Estimates, from a fitted model

Columns: ML-estimated Debye temperature [kelvin]; ML-estimated melting point [kelvin]
Sr0.08Ca0.92Cu1.86P2 is 345 1420
Tb4HgCl is 193 1451
Zn0.42Mg0.58Ga2O4 is 576 1982
FBr is 144 250
Ce2Si5Ge3 is 345 1373
AlZn is 351 747
CaPPt is 291 1683
EuNi2Ge0.6As1.4 (space group I4/mmm, no. 139) is 236 1436